Machine-learning estimates, not calculations

| compound | symmetry | system | method | remark | result |
|---|---|---|---|---|---|
| bulk 2H-MoS2 | - | interstitial nitrogen beside tungsten on the molybdenum site | ML-predicted HSE06 | shallow levels aren't counted | ε(0/-1) referenced to the valence band edge 0.96 eV |
| alpha-SnO | P4/nmm | complex of S substituting for O and Y occupying one Sn site at nearest-neighbour separation | surrogate HSE06 | - | binding energy of the neutral pair -0.05 eV |
| hafnon (HfSiO4) | - | P at a Hf site beside a Ge_Hf substitution | estimated HSE06 | - | binding energy (positive if they attract) (Ge_Hf(+1) + P_Hf(+1) → Ge_Hf–P_Hf(+2)) 0.08 eV |
| fluorite CaF2 | - | nearest-neighbor pair of the fluorine vacancy and a Si_Ca substitution | surrogate HSE06 | - | energy released by the reaction Si_Ca(-1) + v_F(0) → Si_Ca–v_F(-1) 1.57 eV |